ML-r2SCAN predicts that amorphous SrSiAlON (18.4 at.% Sr, 18 at.% Si, 5.4 at.% Al, 49.4 at.% O and 8.7 at.% N) (remark: a learned potential made the glass) has an estimated gap with tail states of 3.36 eV.
ML-r2SCAN predicts that amorphous Y61Mg33Ta6 oxide (remark: a learned potential made the glass) has an estimated gap with tail states of 3.89 eV.
ML-r²SCAN+D3 gives amorphous Se-Ge-Si-Sb-Te (24 at.% Ge, 11 at.% Si, 8 at.% Sb and 7 at.% Te, balance Se) (remark: a learned potential made the glass) an estimated gap without tail states of 1.59 eV.
ML-r²SCAN+D3 gives amorphous Te-As-Se (30 at.% As and 15 at.% Se, balance Te) (remark: a learned potential made the glass) an estimated gap without tail states of 1.05 eV.
ML-HSE06 predicts that amorphous silicon magnesium strontium oxide (Mg/(Si+Mg+Sr) = 0.31, Sr/(Si+Mg+Sr) = 0.22) (remark: a learned potential made the glass) has an estimated gap with tail states of 5.37 eV.
ML-HSE06 predicts that amorphous silicon yttrium strontium oxide (Y/(Si+Y+Sr) = 0.29, Sr/(Si+Y+Sr) = 0.18) (remark: a learned potential made the glass) has an estimated gap with tail states of 5.59 eV.
ML-HSE06 gives amorphous Se-Sb-As (26 at.% Sb and 14 at.% As, balance Se) (remark: a learned potential made the glass) an estimated gap without tail states of 1.85 eV.
ML-r2SCAN predicts that amorphous yttrium aluminum silicon oxide (Al/(Y+Al+Si) = 0.28, Si/(Y+Al+Si) = 0.21) (remark: a learned potential made the glass) has an estimated gap with tail states of 4.42 eV.
ML-HSE06 gives amorphous Si6Ge6Te88 (remark: a learned potential made the glass) an estimated gap without tail states of 1.24 eV.
ML-HSE06 predicts that amorphous As-Se-Te (32 at.% Se and 10 at.% Te, balance As) (remark: a learned potential made the glass) has an estimated gap without tail states of 1.81 eV.
ML-r2SCAN predicts that amorphous Sb59Mg20Ti12Ta9 oxide (remark: a learned potential made the glass) has an estimated gap with tail states of 2.85 eV.
ML-HSE06 gives amorphous silicon tantalum aluminum titanium oxide (Ta/(Si+Ta+Al+Ti) = 0.28, Al/(Si+Ta+Al+Ti) = 0.11, Ti/(Si+Ta+Al+Ti) = 0.08) (remark: a learned potential made the glass) an estimated gap with tail states of 4.72 eV.